ML estimates for possibly hypothetical materials

## In₀.₀₆₂₅Al₀.₈₇₅Ga₀.₀₆₂₅As–AlAs₀.₁₂₅P₀.₆₈₇₅Sb₀.₁₈₇₅ heterointerface, coherently strained to (001)-oriented In₀.₂₅Al₀.₇₅As
ML-HSE06+SOC results
estimated Eg(In₀.₀₆₂₅Al₀.₈₇₅Ga₀.₀₆₂₅As): 1.85 eV

## InP–Hg₀.₃₁₂₅Mg₀.₆₈₇₅S₀.₆₂₅Te₀.₃₇₅ heterointerface, coherently strained to (001)-oriented InP
ML-HSE06+SOC results
estimated Eg(InP): 1.40 eV

## ZnCdSe (Zn fraction 0.0625)–CdMgSe (Cd fraction 0.5625) heterointerface, coherently strained to (001)-oriented Zn₀.₂₅Cd₀.₇₅Se
ML-HSE06+SOC results
estimated Eg(Zn₀.₀₆₂₅Cd₀.₉₃₇₅Se): 1.40 eV

## GaAsP (P fraction 0.5625)–AlGaAs (Al fraction 0.8125) heterointerface, coherently strained to (001)-oriented GaAs
ML-HSE06+SOC results
estimated Eg(GaAs₀.₄₃₇₅P₀.₅₆₂₅): 1.71 eV

## MgS–In₀.₆₈₇₅Ga₀.₃₁₂₅As₀.₆₂₅Sb₀.₃₇₅ heterointerface, coherently strained to (001)-oriented GaAs
ML-HSE06+SOC results
estimated Eg(MgS): 4.57 eV

## In₀.₁₈₇₅Al₀.₈₁₂₅As₀.₃₁₂₅P₀.₆₈₇₅–Zn₀.₄₃₇₅Cd₀.₅₆₂₅S₀.₆₈₇₅Te₀.₃₁₂₅ heterointerface, coherently strained to (001)-oriented GaAs₀.₇₅Sb₀.₂₅
ML-HSE06+SOC results
estimated Eg(In₀.₁₈₇₅Al₀.₈₁₂₅As₀.₃₁₂₅P₀.₆₈₇₅): 1.84 eV

## InP–InAlSb (In fraction 0.8125) heterointerface, coherently strained to (001)-oriented GaSb
ML-HSE06+SOC results
estimated Eg(InP): 0.91 eV

## Si–Si₀.₀₆₂₅Ge₀.₈₄₃₇₅Sn₀.₀₉₃₇₅ heterointerface, coherently strained to (001)-oriented AlP
ML-HSE06+SOC results
estimated Eg(Si): 1.13 eV

## GaAs0.875Sb0.125/In0.25Al0.75As on GaAs(001)
ML-HSE06+SOC results
estimated Eg(GaAs₀.₈₇₅Sb₀.₁₂₅): 1.05 eV

## In₀.₁₂₅Ga₀.₈₇₅As₀.₈₁₂₅P₀.₁₈₇₅–In₀.₁₂₅Al₀.₈₇₅As₀.₂₅P₀.₇₅ heterointerface, coherently strained to (001)-oriented In₀.₇₇Ga₀.₂₃P
ML-HSE06+SOC results
estimated Eg(In₀.₁₂₅Ga₀.₈₇₅As₀.₈₁₂₅P₀.₁₈₇₅): 1.02 eV

## InGaAs (In fraction 0.625)–HgZnTe (Hg fraction 0.5) heterointerface, coherently strained to (001)-oriented Zn₀.₅₆₂₅Mg₀.₄₃₇₅Te
ML-HSE06+SOC results
estimated Eg(In₀.₆₂₅Ga₀.₃₇₅As): 0.168 eV

## In₀.₁₈₇₅Al₀.₃₁₂₅Ga₀.₅N–AlGaN (Al fraction 0.5625) heterointerface, coherently strained to (0001)-oriented AlN
ML-HSE06+SOC results
estimated Eg(In₀.₁₈₇₅Al₀.₃₁₂₅Ga₀.₅N): 3.00 eV

## In0.6875Al0.3125As/CdSe on Zn0.125Cd0.875Se(001)
ML-HSE06+SOC results
estimated Eg(In₀.₆₈₇₅Al₀.₃₁₂₅As): 0.89 eV

## GaSb–AlGaSb (Al fraction 0.3125) heterointerface, coherently strained to (001)-oriented In₀.₁₈₇₅Ga₀.₈₁₂₅Sb
ML-HSE06+SOC results
estimated Eg(GaSb): 0.441 eV

## Si0.46875Ge0.53125/AlAs on In0.75Ga0.25P(110)
ML-HSE06+SOC results
estimated Eg(Si₀.₄₆₈₇₅Ge₀.₅₃₁₂₅): 0.59 eV

## InAlSb (In fraction 0.1875)–InAsP (P fraction 0.5625) heterointerface, coherently strained to (110)-oriented GaP
ML-HSE06+SOC results
estimated Eg(In₀.₁₈₇₅Al₀.₈₁₂₅Sb): 0.262 eV

## In₀.₈₁₂₅Ga₀.₁₈₇₅As₀.₈₇₅P₀.₁₂₅–MgSe heterointerface, coherently strained to (110)-oriented InP₀.₉₃₇₅Sb₀.₀₆₂₅
ML-HSE06+SOC results
estimated Eg(In₀.₈₁₂₅Ga₀.₁₈₇₅As₀.₈₇₅P₀.₁₂₅): 0.540 eV

## Zn₀.₂₅Cd₀.₅Mg₀.₂₅S–In₀.₁₈₇₅Al₀.₈₁₂₅As₀.₄₃₇₅P₀.₅₆₂₅ heterointerface, coherently strained to (001)-oriented GaAs
ML-HSE06+SOC results
estimated Eg(Zn₀.₂₅Cd₀.₅Mg₀.₂₅S): 2.81 eV

## InAs–In₀.₁₈₇₅Al₀.₈₁₂₅As₀.₇₅Sb₀.₂₅ heterointerface, coherently strained to (001)-oriented InP
ML-HSE06+SOC results
estimated Eg(InAs): 0.323 eV

## SiGe (Ge fraction 0.96875)–Al₀.₅₆₂₅Ga₀.₄₃₇₅As₀.₃₇₅P₀.₆₂₅ heterointerface, coherently strained to (110)-oriented GaAs
ML-HSE06+SOC results
estimated Eg(Si₀.₀₃₁₂₅Ge₀.₉₆₈₇₅): 0.71 eV

## CdSTe (Te fraction 0.625)–Cd₀.₀₆₂₅Mg₀.₉₃₇₅Se₀.₃₇₅Te₀.₆₂₅ heterointerface, coherently strained to (001)-oriented CdTe
ML-HSE06+SOC results
estimated Eg(CdS₀.₃₇₅Te₀.₆₂₅): 1.04 eV

## InAlAs (In fraction 0.625)–In₀.₉₃₇₅Ga₀.₀₆₂₅As₀.₅P₀.₅ heterointerface, coherently strained to (001)-oriented InAs₀.₃₇₅P₀.₆₂₅
ML-HSE06+SOC results
estimated Eg(In₀.₆₂₅Al₀.₃₇₅As): 1.08 eV

## InGaAs (In fraction 0.625)–InGaAs (In fraction 0.3125) heterointerface, coherently strained to (001)-oriented InAs
ML-HSE06+SOC results
estimated Eg(In₀.₆₂₅Ga₀.₃₇₅As): 0.274 eV

## InGaP (In fraction 0.125)–AlGaAs (Al fraction 0.5625) heterointerface, coherently strained to (110)-oriented GaAs
ML-HSE06+SOC results
estimated Eg(In₀.₁₂₅Ga₀.₈₇₅P): 1.82 eV

## In0.3125Al0.6875As0.75Sb0.25/In0.5Ga0.5As0.8125P0.1875 on In0.5Al0.5As(001)
ML-HSE06+SOC results
estimated Eg(In₀.₃₁₂₅Al₀.₆₈₇₅As₀.₇₅Sb₀.₂₅): 1.49 eV

## InGaAs (In fraction 0.125)–InAlP (In fraction 0.9375) heterointerface, coherently strained to (001)-oriented GaAs
ML-HSE06+SOC results
estimated Eg(In₀.₁₂₅Ga₀.₈₇₅As): 1.09 eV

## GaAs–InAlAs (In fraction 0.75) heterointerface, coherently strained to (110)-oriented GaAs
ML-HSE06+SOC results
estimated Eg(GaAs): 1.30 eV

## In₀.₆₂₅Al₀.₁₈₇₅Ga₀.₁₈₇₅P–GaAsP (P fraction 0.0625) heterointerface, coherently strained to (001)-oriented In₀.₆₂₅Ga₀.₃₇₅P
ML-HSE06+SOC results
estimated Eg(In₀.₆₂₅Al₀.₁₈₇₅Ga₀.₁₈₇₅P): 2.00 eV

## In₀.₅Al₀.₅As₀.₅Sb₀.₅–In₀.₁₈₇₅Ga₀.₈₁₂₅P₀.₂₅Sb₀.₇₅ heterointerface, coherently strained to (001)-oriented GaSb
ML-HSE06+SOC results
estimated Eg(In₀.₅Al₀.₅As₀.₅Sb₀.₅): 1.04 eV

## GaAs0.75Sb0.25/In0.875Al0.125P on InP(110)
ML-HSE06+SOC results
estimated Eg(GaAs₀.₇₅Sb₀.₂₅): 0.504 eV

## In₀.₅Al₀.₅As₀.₅₆₂₅P₀.₄₃₇₅–InGaAs (In fraction 0.75) heterointerface, coherently strained to (001)-oriented In₀.₆₂₅Al₀.₃₇₅As
ML-HSE06+SOC results
estimated Eg(In₀.₅Al₀.₅As₀.₅₆₂₅P₀.₄₃₇₅): 1.63 eV

## In0.625Al0.0625Ga0.3125As/In0.25Al0.75As0.5Sb0.5 on Al0.5625Ga0.4375Sb(001)
ML-HSE06+SOC results
estimated Eg(In₀.₆₂₅Al₀.₀₆₂₅Ga₀.₃₁₂₅As): 0.254 eV